Approximate values from a learned model for possibly hypothetical materials (not first-principles results).

Within ML-r²SCAN, TaVP (Pnma) is found to have an electrical resistivity at 300 K of 38.6 μΩ cm.
PuIr3 (Pm-3m) was studied in ML-GGA-PBEsol, where its electrical resistivity at 300 K equals 20.8 μΩ cm.